Surrogate-model predictions

LuRh2 (100) [Fd-3m]/Ta3I7 (001) [Cmce] junction; ML-r2SCAN+rVV10 (remark: this method failed a lab check: work of separation); separation work: 0.94 J/m^2
NbIr3 (100) [Pm-3m]/PdGe (101) [Pnma] junction; ML-r2SCAN+rVV10; separation work: 3.96 J/m^2
WSi2 (001) [I4/mmm]/TiO (20-1) [C2/m] junction; ML-r2SCAN+rVV10; separation work: 2.8 J/m^2
SmRh (100) [Pm-3m]/Nd2O3 (0001) [P-3m1] junction; ML-r2SCAN+rVV10 (remark: this method failed a lab check: work of separation); separation work: 1.69 J/m^2
YSi (001) [Cmcm]/HfO2 (10-1) [P2_1/c] junction; ML-r2SCAN+rVV10 (remark: this method failed a lab check: work of separation); separation work: 1.59 J/m^2
Mo3Ga (110) [Pm-3n]/SrMg (100) [Pm-3m] junction; ML-r2SCAN+rVV10; separation work: 2.97 J/m^2
LaPt2 (110) [Fd-3m]/Ba3SnO (110) [Pm-3m] junction; ML-r2SCAN+rVV10; separation work: 1.8 J/m^2
W (111) [Im-3m]/ZrB12 (100) [Fm-3m] junction; ML-r2SCAN+rVV10; separation work: 5.04 J/m^2
Co2MnSi (111) [Fm-3m]/HfTe5 (010) [Cmcm] junction; ML-r2SCAN+rVV10; separation work: 1.89 J/m^2
NbB2 (10-11) [P6/mmm]/ZnTiO3 (0001) [R-3] junction; ML-r2SCAN+rVV10 (remark: this method failed a lab check: work of separation); separation work: 1.15 J/m^2
Zr3AlN (001) [Cmcm]/Mo3B2 (201) [P4/mbm] junction; ML-r2SCAN+rVV10; separation work: 3.8 J/m^2
Cu (110) [Fm-3m]/Ca2SiO4 (010) [Pnma] junction; ML-r2SCAN+rVV10 (remark: this method failed a lab check: work of separation); separation work: 1.14 J/m^2
MoO2 (10-1) [P2_1/c]/TiAl3 (112) [I4/mmm] junction; ML-r2SCAN+rVV10; separation work: 2.69 J/m^2
Th3Sb4 (110) [I-43d]/MoS2 (0001) [R3m] junction; ML-r2SCAN+rVV10; separation work: 0.5 J/m^2
P-3m1 CaMg2N2(10-11) on P-3m1 CaMg2As2(10-11); ML-r2SCAN+rVV10; separation work: 1.01 J/m^2
Ba3SnO (100) [Pm-3m]/Cu (100) [Fm-3m] junction; ML-r2SCAN+rVV10; separation work: 1.75 J/m^2